Estimates from a network trained on simulations for known or invented materials (not simulated directly):

MoRh3 on diamond(111); ML-DFT (r2SCAN); interface energy per unit area 3.66 J/m²
Ta2Co contact on BAs(001); ML-DFT (r2SCAN); interface energy per unit area 1.11 J/m²
Hf2Si on InGaAs2(110); ML-DFT (r2SCAN); interface energy per unit area 0.67 J/m²
Ni2Ge contact on Si(110); ML-DFT (r2SCAN); interface energy per unit area 0.25 J/m²
Nb4N5 contact on AlGaSb2(001); ML-DFT (r2SCAN); interface energy per unit area 1.25 J/m²
Sc5Sn3 contact on Si(100), with Hf segregated at the interface; ML-DFT (r2SCAN); interface energy per unit area 0.23 J/m²
OsO2 contact on 6H-SiC(0001); ML-DFT (r2SCAN); interface energy per unit area -3.22 J/m²
ZrOs contact on InAs(110); ML-DFT (r2SCAN); interface energy per unit area 0.43 J/m²
VPd2 contact on Ga2AsSb(110); ML-DFT (r2SCAN); interface energy per unit area 0.03 J/m²
Mo8P5 contact on Cd2SeTe(001); ML-DFT (r2SCAN); interface energy per unit area 1.13 J/m²
Fe3Si on In2AsP(110); ML-DFT (r2SCAN); interface energy per unit area 1.93 J/m²
VIr contact on GaN(000-1); ML-DFT (r2SCAN); interface energy per unit area 1.06 J/m²
Lu3Si5 contact on ZnS(001); ML-DFT (r2SCAN); interface energy per unit area -0.48 J/m²
Fe3Pt contact on GaN(000-1); ML-DFT (r2SCAN); interface energy per unit area 2.28 J/m²
YZn3 contact on ZnO(0001); ML-DFT (r2SCAN); interface energy per unit area -2.17 J/m²
PtAl2 contact on ZnS(001); ML-DFT (r2SCAN); interface energy per unit area 0.79 J/m²
Sc3In contact on GaSb(100); ML-DFT (r2SCAN); interface energy per unit area -0.87 J/m²
VB contact on AlP(001); ML-DFT (r2SCAN); interface energy per unit area 2.19 J/m²
Cu2As on SiGe(001); ML-DFT (r2SCAN); interface energy per unit area 0.43 J/m²
CoSn2 contact on Ge(100); ML-DFT (r2SCAN); interface energy per unit area 0.68 J/m²
V2AlC contact on AlAs(001); ML-DFT (r2SCAN); interface energy per unit area 1.20 J/m²
RhIn on Si(001), with segregated Al; ML-DFT (r2SCAN); interface energy per unit area 0.02 J/m²
WNi4 contact on InAs(110); ML-DFT (r2SCAN); interface energy per unit area 0.90 J/m²
Zn on β-Ga2O3(010); ML-DFT (r2SCAN); interface energy per unit area 1.08 J/m²
ZrRu2 contact on α-Ga2O3(0001); ML-DFT (r2SCAN); interface energy per unit area -1.58 J/m²
ZrTe3 on 4H-SiC(000-1); ML-DFT (r2SCAN); interface energy per unit area 1.49 J/m²
Pd3Sn contact on AlGaSb2(110); ML-DFT (r2SCAN); interface energy per unit area 0.06 J/m²
Ti4P3 contact on AlGaAs2(001); ML-DFT (r2SCAN); interface energy per unit area 0.85 J/m²
Ca5Sb3 contact on Si(110); ML-DFT (r2SCAN); interface energy per unit area 0.66 J/m²
AuPb2 contact on AlP(001); ML-DFT (r2SCAN); interface energy per unit area 0.91 J/m²
PdCu3 on 6H-SiC(0001); ML-DFT (r2SCAN); interface energy per unit area 1.30 J/m²
NbS on ZnSe(001); ML-DFT (r2SCAN); interface energy per unit area 0.08 J/m²